Machine-learning estimates for real and hypothetical materials (not calculations).

Crystal & Method & Remark & Result \\
\hline
amorphous Eu0.7Ge0.3O1.65 on GaN & ML-r2SCAN with hybrid band edges & a learned potential made the glass; this method failed a lab check & conduction band discontinuity ΔE$_c$ (positive if higher in Eu$_{0.7}$Ge$_{0.3}$O$_{1.65}$) 1.52 eV \\
amorphous Zr0.9Sr0.1O1.9 on GaN & ML-r2SCAN with hybrid band edges & a learned potential made the glass; this method failed a lab check & conduction band discontinuity ΔE$_c$ (positive if higher in Zr$_{0.9}$Sr$_{0.1}$O$_{1.9}$) 1.50 eV \\
amorphous TaTbO4 deposited on 4H-SiC & ML-r2SCAN with hybrid band edges & a learned potential made the glass; this method failed a lab check; 4f levels left out & conduction band discontinuity ΔE$_c$ (positive if higher in TaTbO$_4$) 0.29 eV \\
film of a-Ti$_{0.9}$Ba$_{0.1}$O$_{1.9}$ on 4H-SiC & ML-r2SCAN with hybrid band edges & a learned potential made the glass; this method failed a lab check & conduction band discontinuity ΔE$_c$ (positive if higher in Ti$_{0.9}$Ba$_{0.1}$O$_{1.9}$) -0.35 eV \\
film of a-Al$_2$O$_3$ on 1L-WS$_2$ & ML-r2SCAN with hybrid band edges & a learned potential made the glass; this method failed a lab check & conduction band discontinuity ΔE$_c$ (positive if higher in Al$_2$O$_3$) 1.79 eV \\
amorphous AlN on Si & ML-r2SCAN with hybrid band edges & a learned potential made the glass; this method failed a lab check & conduction band discontinuity ΔE$_c$ (positive if higher in AlN) 0.88 eV \\
amorphous Hf0.9Sc0.1O1.95 on SiGe & ML-r2SCAN with hybrid band edges & a learned potential made the glass; this method failed a lab check & conduction band discontinuity ΔE$_c$ (positive if higher in Hf$_{0.9}$Sc$_{0.1}$O$_{1.95}$) 2.05 eV \\
amorphous La0.6Si0.4O1.24N0.31 on 4H-SiC & ML-r2SCAN with hybrid band edges & a learned potential made the glass; this method failed a lab check & conduction band discontinuity ΔE$_c$ (positive if higher in La$_{0.6}$Si$_{0.4}$O$_{1.24}$N$_{0.31}$) 1.12 eV \\
film of a-Ga$_{0.5}$Si$_{0.5}$O$_{1.07}$N$_{0.46}$ on GaN & ML-r2SCAN with hybrid band edges & a learned potential made the glass; this method failed a lab check & conduction band discontinuity ΔE$_c$ (positive if higher in Ga$_{0.5}$Si$_{0.5}$O$_{1.07}$N$_{0.46}$) 1.72 eV \\
film of a-Hf$_{0.8}$B$_{0.2}$O$_{1.9}$ on InP & ML-r2SCAN with hybrid band edges & a learned potential made the glass; this method failed a lab check & conduction band discontinuity ΔE$_c$ (positive if higher in Hf$_{0.8}$B$_{0.2}$O$_{1.9}$) 2.88 eV \\
film of a-La$_{0.9}$Sc$_{0.1}$O$_{1.09}$N$_{0.27}$ on GaN & ML-r2SCAN with hybrid band edges & a learned potential made the glass; this method failed a lab check & conduction band discontinuity ΔE$_c$ (positive if higher in La$_{0.9}$Sc$_{0.1}$O$_{1.09}$N$_{0.27}$) 0.90 eV \\
film of a-Ba$_{0.5}$Ta$_{0.5}$O$_{1.5}$N$_{0.17}$ on 4H-SiC & ML-r2SCAN with hybrid band edges & a learned potential made the glass; this method failed a lab check & conduction band discontinuity ΔE$_c$ (positive if higher in Ba$_{0.5}$Ta$_{0.5}$O$_{1.5}$N$_{0.17}$) 0.36 eV \\
film of a-Ba$_2$Ta$_2$O$_7$ on 1L-WSe$_2$ & ML-r2SCAN with hybrid band edges & a learned potential made the glass; this method failed a lab check & conduction band discontinuity ΔE$_c$ (positive if higher in Ba$_2$Ta$_2$O$_7$) 2.54 eV \\
film of a-Ti$_{0.6}$P$_{0.4}$O$_{1.16}$Si$_{0.29}$ on GaN & ML-r2SCAN with hybrid band edges & a learned potential made the glass; this method failed a lab check & conduction band discontinuity ΔE$_c$ (positive if higher in Ti$_{0.6}$P$_{0.4}$O$_{1.16}$Si$_{0.29}$) 1.35 eV \\
film of a-Ti$_{0.9}$Sc$_{0.1}$O$_{1.95}$ on InGaSb$_2$ & ML-r2SCAN with hybrid band edges & a learned potential made the glass; this method failed a lab check & conduction band discontinuity ΔE$_c$ (positive if higher in Ti$_{0.9}$Sc$_{0.1}$O$_{1.95}$) 1.48 eV \\
amorphous Nb0.6Sc0.4O2.1 on 4H-SiC & ML-r2SCAN with hybrid band edges & a learned potential made the glass; this method failed a lab check & conduction band discontinuity ΔE$_c$ (positive if higher in Nb$_{0.6}$Sc$_{0.4}$O$_{2.1}$) -0.13 eV \\
film of a-Sc$_{0.7}$B$_{0.3}$O$_{0.91}$N$_{0.39}$ on Ge & ML-r2SCAN with hybrid band edges & a learned potential made the glass; this method failed a lab check & conduction band discontinuity ΔE$_c$ (positive if higher in Sc$_{0.7}$B$_{0.3}$O$_{0.91}$N$_{0.39}$) 2.49 eV \\
film of a-Ti$_{0.7}$Hf$_{0.3}$O$_2$ on AlGaAs$_2$ & ML-r2SCAN with hybrid band edges & a learned potential made the glass; this method failed a lab check & conduction band discontinuity ΔE$_c$ (positive if higher in Ti$_{0.7}$Hf$_{0.3}$O$_2$) 0.10 eV \\
amorphous B0.6Zn0.4O1.3 on Ge & ML-r2SCAN with hybrid band edges & a learned potential made the glass; this method failed a lab check & conduction band discontinuity ΔE$_c$ (positive if higher in B$_{0.6}$Zn$_{0.4}$O$_{1.3}$) 2.63 eV \\
amorphous Ge0.8B0.2O1.38N0.35 on 4H-SiC & ML-r2SCAN with hybrid band edges & a learned potential made the glass; this method failed a lab check & conduction band discontinuity ΔE$_c$ (positive if higher in Ge$_{0.8}$B$_{0.2}$O$_{1.38}$N$_{0.35}$) 0.30 eV \\
film of a-B$_{0.6}$Ga$_{0.4}$O$_{1.5}$ on 4H-SiC & ML-r2SCAN with hybrid band edges & a learned potential made the glass; this method failed a lab check & conduction band discontinuity ΔE$_c$ (positive if higher in B$_{0.6}$Ga$_{0.4}$O$_{1.5}$) 0.98 eV \\
film of a-TaYO$_4$ on SiGe & ML-r2SCAN with hybrid band edges & a learned potential made the glass; this method failed a lab check & conduction band discontinuity ΔE$_c$ (positive if higher in TaYO$_4$) 1.58 eV \\
film of a-InPrO$_3$ on 1L-WSe$_2$ & ML-r2SCAN with hybrid band edges & a learned potential made the glass; this method failed a lab check; 4f levels left out & conduction band discontinuity ΔE$_c$ (positive if higher in InPrO$_3$) 0.89 eV \\
film of a-Sc$_{0.6}$Mg$_{0.4}$O$_{1.3}$ on GaN & ML-r2SCAN with hybrid band edges & a learned potential made the glass; this method failed a lab check & conduction band discontinuity ΔE$_c$ (positive if higher in Sc$_{0.6}$Mg$_{0.4}$O$_{1.3}$) 1.60 eV \\
film of a-Al$_{0.5}$Si$_{0.5}$O$_{0.39}$N$_{0.91}$ on 1L-MoS$_2$ & ML-r2SCAN with hybrid band edges & a learned potential made the glass; this method failed a lab check & conduction band discontinuity ΔE$_c$ (positive if higher in Al$_{0.5}$Si$_{0.5}$O$_{0.39}$N$_{0.91}$) 1.89 eV \\
film of a-Zr$_{0.9}$Ca$_{0.1}$O$_{1.9}$ on GaN & ML-r2SCAN with hybrid band edges & a learned potential made the glass; this method failed a lab check & conduction band discontinuity ΔE$_c$ (positive if higher in Zr$_{0.9}$Ca$_{0.1}$O$_{1.9}$) 1.44 eV \\
amorphous Ga0.7Ge0.3O1.65 on 4H-SiC & ML-r2SCAN with hybrid band edges & a learned potential made the glass; this method failed a lab check & conduction band discontinuity ΔE$_c$ (positive if higher in Ga$_{0.7}$Ge$_{0.3}$O$_{1.65}$) -0.73 eV \\
film of a-Ta$_{0.7}$Mg$_{0.3}$O$_{2.05}$ on 1L-MoS$_2$ & ML-r2SCAN with hybrid band edges & a learned potential made the glass; this method failed a lab check & conduction band discontinuity ΔE$_c$ (positive if higher in Ta$_{0.7}$Mg$_{0.3}$O$_{2.05}$) 1.71 eV \\
amorphous Hf0.8Si0.2O2 on GaN & ML-r2SCAN with hybrid band edges & a learned potential made the glass; this method failed a lab check & conduction band discontinuity ΔE$_c$ (positive if higher in Hf$_{0.8}$Si$_{0.2}$O$_2$) 2.31 eV \\
amorphous AlDyO3 on GaN & ML-r2SCAN with hybrid band edges & a learned potential made the glass; this method failed a lab check; 4f levels left out & conduction band discontinuity ΔE$_c$ (positive if higher in AlDyO$_3$) 1.90 eV \\
film of a-Tb$_{0.9}$Ti$_{0.1}$O$_{1.55}$ on InSb & ML-r2SCAN with hybrid band edges & a learned potential made the glass; this method failed a lab check; 4f levels left out & conduction band discontinuity ΔE$_c$ (positive if higher in Tb$_{0.9}$Ti$_{0.1}$O$_{1.55}$) 3.03 eV \\
film of a-Lu$_{0.8}$Si$_{0.2}$O$_{0.97}$N$_{0.42}$ on InAs & ML-r2SCAN with hybrid band edges & a learned potential made the glass; this method failed a lab check & conduction band discontinuity ΔE$_c$ (positive if higher in Lu$_{0.8}$Si$_{0.2}$O$_{0.97}$N$_{0.42}$) 2.94 eV \\